Note: every value here is a machine-learned estimate of the named method's result; none was calculated or measured. Some random noise has been added.

If you need the relaxed interfacial work of separation for YOF(0001) coated with Pt(111), with sulfur at a coverage of 0.62 ML at the boundary (remark: not checked against measurements), ML-estimated r2SCAN meta-GGA gives 0.1 J m⁻².
For a system consisting of an arsenic–tantalum defect pair (As_Si–Ta_Si) in zinc blende Si0.5Ge0.5 (compositionally ordered alloy), the ML-estimated HSE06 hybrid DFT binding energy (positive if they attract) (between neutral defects) is 0.63 eV.
Checked the ML-estimated r²SCAN+rVV10 relaxed film-substrate work of separation for Au(001) deposited over hydrogen at a coverage of 0.57 ML on IrSi(011) (remark: this method has passed no lab check, and failed one on pairs that react) and got about 2.0 J m⁻².
Result for interstitial vanadium at the interface of ScB12 on Si(001) (remark: an idealized interface), ML-estimated r2SCAN meta-GGA level, interfacial segregation energy (energy at the preferred interface site, taking the semiconductor interior as zero): -2.7 eV.
Modelling the vacancy-Fe pair (V_Al–Fe_Al) in AlN (aluminum nitride) with ML-estimated HSE06 hybrid DFT, one finds that the Eb (positive if bound) for neutral defects is 1.7 eV.
